Neural-network predictions (not calculations)

| compound | method | remark | barrier height ΦBn [eV] |
|---|---|---|---|
| NiSi₂ (111)/1L-WSe₂ contact | ML-r2SCAN+rVV10 with HSE06 band edges | this method failed a lab check | 0.94 |
| monolayer TiS3 on NiSi2(111) | ML-r2SCAN+rVV10 with HSE06 band edges | this method failed a lab check | 0.21 |